Crystal & Symmetry & Method & Spin polarisation at the Fermi level [%] \\
\hline
Y5Mg4Zr6Te3Ir & #2 & ML-r²SCAN & -1 \\
Zr3Al4Ga12Ir9 & #11 & ML-r²SCAN & 5 \\
Y30Co3Sn2Ru10 & #150 & ML-r²SCAN & 0 \\
ZnOsSe3 & #140 & ML-r²SCAN & -6 \\
Cr3Ni2Pd2 & #65 & ML-r²SCAN & 4 \\
La3Zn8CoNi5Sb4 & #1 & ML-r²SCAN & -3 \\
MgNiAl & #62 & ML-r²SCAN & -1 \\
Sr3MnRhO7 & #107 & ML-r²SCAN & -33 \\